# Surrogate-model predictions for known or invented materials (not calculations)

With ML-HSE06 + SOC, we obtain for the Al0.75In0.25As/GaSb heterojunction, pseudomorphic on InP(001) (remark: this method failed a lab check) a hole barrier from the first layer into the second of -1.19 eV.